These calculated values have been blurred a little, so none is exact

approximate DFT (r2SCAN) predicts that migration of the beryllium interstitial in 3C-SiC (+2 charge state) has a migration barrier for 3D diffusion of 2.91 eV.

approximate hybrid DFT (HSE06) gives vacancy-assisted diffusion of substitutional magnesium on aluminum sites in θ-Al2O3 (-4 charge state) a migration barrier along [0 1 0] of 2.76 eV.